# Machine-learning estimates for known or invented materials (not simulated directly)

Crystal  Symmetry  System  Method  Remark  Result
monoclinic Sr2FeScO5  P2_1/c, monoclinic  neutral Sc-site vacancy, Sc-rich  ML-r²SCAN+U  -  formation energy E_f 12.5 eV
cubic Fr2PuF6  Fm-3m, cubic  -  ML-DFT (r2SCAN)  -  electron effective mass m* 33 m0
orthorhombic CaB4O7  Pnma, orthorhombic  -  ML-DFT (r2SCAN)  -  electronic contribution to the dielectric constant from r2SCAN 3.0
orthorhombic BaTeO3  Pnma, orthorhombic  Cl incorporated on the O sublattice  ML-hybrid DFT (HSE06)  further charges may be stable  (0/-1) defect level above the top of the valence band 3.1 eV